Surrogate-model predictions (not first-principles results).

Q: What does ML-r²SCAN+rVV10 give for Ag(111)/MoSi₂(001) (molybdenum disilicide structure) (remark: this method failed a lab check)?
A: The separation work is 2.2 J/m2.

Q: What does ML-r²SCAN+rVV10 give for BWLaTeO6 (R3)?
A: The predicted band gap is 0.6 eV.

Q: What does ML-r²SCAN give for trigonal Ag₆RuO₆ (No. 163)?
A: The formation energy is -0.4 eV/atom.

Task: estimate the ML-LDA result for a tetragonal TiGaAlGe(1 1 1) slab (No. 129).
Answer: WF 4.4 eV

Task: estimate the ML-r²SCAN result for a dilute La solute in Rh (Fm-3m).
Answer: ΔH_sol (elemental solute reference) 0.4 eV

Q: What does an ML model of a dielectric-dependent hybrid+SOC give for β-AlGaO3/β-In0.5Ga1.5O3 on β-In0.25Ga1.75O3(010) (remark: this method failed a lab check)?
A: The conduction band step from β-AlGaO₃ to β-In₀.₅Ga₁.₅O₃ is -1.4 eV.

Task: estimate the ML-r²SCAN with HSE06 band edges result for Al at the Zn position in triclinic AgZn₃InS₅ (No. 1) (at the defect's most favorable μ limit) (remark: further charges may be stable).
Answer: defect formation enthalpy with the Fermi energy at midgap 0.0 eV

Task: estimate the ML-GGA-PBEsol result for an orthorhombic Ni₂ZnAlGeSi(1 0 1) slab (No. 62).
Answer: WF 4.6 eV